{"compound": "Ba2YSi4Ge3RuAu4", "space_group": "Pna2_1, no. 33", "method": "ML-r²SCAN", "largest principal plasma frequency [eV]": 3.37}